| Compound | Symmetry | Functional | Result |
|---|---|---|---|
| (2 1 1) LuCo3 surface | Pm-3m | ML-r2SCAN meta-GGA | work function Φ 3.57 eV |
| P63/mmc MoS2(0001) deposited on I4/mmm Ba2SnO4(001) | - | ML-r²SCAN+rVV10 with HSE06 band edges | ΔEv (MoS2 relative to Ba2SnO4) -0.05 eV |